Q: What does ML-hybrid DFT (HSE06) give for Ga2Ba5Se8 in Cmce?
A: The predicted band-gap energy is 2.79 eV.

Q: What does ML-HSE06 + spin-orbit coupling give for In0.1875Al0.1875Ga0.625As0.3125Sb0.6875/In0.8125Ga0.1875As on GaSb(001) (remark: this method failed a lab check)?
A: The barrier height for electrons going from In0.1875Al0.1875Ga0.625As0.3125Sb0.6875 to In0.8125Ga0.1875As is -0.69 eV.

Q: What does ML-r²SCAN+U on a learned potential's paths give for lead vacancy (Va_Pb) diffusion in Pb3Mo3Lu2Li4O17 in Imm2 (ion charge: 3, path: the easiest)?
A: The migration energy ΔEm is 2.15 eV.

Task: estimate the ML-r²SCAN with HSE06's shift result for glassy scandium silicon oxide (Sc0.73Si0.27O1.635) (remark: a learned potential made the glass; this method failed a lab check).
Answer: predicted Tauc bandgap Eg 5.72 eV

Task: estimate the ML-hybrid DFT (HSE06) result for the (001) surface of tungsten tetrachloride (WCl4) in P2/c (from the bulk band edges).
Answer: ionisation energy 6.84 eV

Task: estimate the ML-r²SCAN+rVV10 result for a film of orthorhombic Ni2Ge (001) on cubic CoSi (100) (remark: this method failed a lab check).
Answer: W_sep 3.58 J/m2

Task: estimate the ML-DFT (r2SCAN) result for the (100) SrMgO4 surface in C2/m.
Answer: ionisation energy 5.08 eV

Task: estimate the ML-r²SCAN+U result for CuNiHg2O4 in P-1 (remark: without LO-TO splitting).
Answer: ω_max(Γ) 630 cm^-1